Within ML-r2SCAN, tetragonal Cu2SnPt5Mg2 (P4/mbm, #127) is found to have an α_s (opaque sample) of 36 %. Within ML-r2SCAN, orthorhombic Pt2MgSr5 (Immm, #71) is found to have an α_s (opaque sample) of 41 %. Within ML-r2SCAN, TiMn5W6 (Immm) is found to have an α_s (opaque sample) of 38 %. Within ML-r2SCAN, tetragonal AlPd2Hf6 (I422, #97) is found to have an α_s (opaque sample) of 37 %. rhombohedral LaSrO (R3m, #160) was studied in ML-r2SCAN+rVV10, where its α_s (opaque sample) equals 48 %. Within ML-r2SCAN, hexagonal Pt4Ni4Fe2YCa (P-6m2, #187) is found to have an α_s (opaque sample) of 38 %. Within ML-r2SCAN, monoclinic Pt8Pd2Y (C2/m, #12) is found to have an α_s (opaque sample) of 28 %. tetragonal ZnPdRhZr (I-4m2, #119) was studied in ML-r2SCAN, where its α_s (opaque sample) equals 44 %. orthorhombic Au4Ir4PtY2 (Fmmm, #69) was studied in ML-r2SCAN, where its α_s (opaque sample) equals 38 %. tetragonal ZnRh4 (I4/m, #87) was studied in ML-r2SCAN, where its α_s (opaque sample) equals 25 %. Within ML-r2SCAN, Y2Ni2In (C2/m) is found to have an α_s (opaque sample) of 41 %. tetragonal In2V2Ta (P4/mbm, #127) was studied in ML-r2SCAN, where its α_s (opaque sample) equals 46 %. rhombohedral InTi2Se (R3m, #160) was studied in ML-r2SCAN, where its α_s (opaque sample) equals 47 %. Within ML-r2SCAN, FeRhAlGe (F-43m) is found to have an α_s (opaque sample) of 46 %. Within ML-r2SCAN, tetragonal ZnIr4Y5 (P4/mmm, #123) is found to have an α_s (opaque sample) of 38 %. Within ML-r2SCAN, orthorhombic HfSi2N3 (Immm, #71) is found to have an α_s (opaque sample) of 52 %.